Machine-learning estimates (not simulated directly).

When MoPt/amorphous HfO2, interfacial oxygen 4.5 nm⁻² is calculated with ML-r2SCAN (remark: a learned potential made the glass), the unrelaxed W_sep is 3.0 J/m^2.

We ran ML-r2SCAN on the (10-10) surface of CaPb3O4 in P-62c and found that its ionization potential is 5.1 eV.

We ran ML-r²SCAN+U on SrNi4O10 in Pm and found that its effective mass of electrons is 2.8 m_0.

We ran ML-r2SCAN on BeZn3Si3AsP7 in P-1 and found that its optical dielectric constant calculated with r2SCAN is 10.